Q: What does ML-DFT-HSE06 give for Y$_{2}$ZnTi$_{3}$O$_{10}$ [I$\bar{4}$m2]?
A: The clamped-ion dielectric permittivity ε(∞) is 4.5.

Task: estimate the ML-r²SCAN+rVV10 result for bilayer CdHg2O2Cl2 (remark: this method failed a lab check).
Answer: work of adhesion (W$_{ad}$) 0.38 J m-2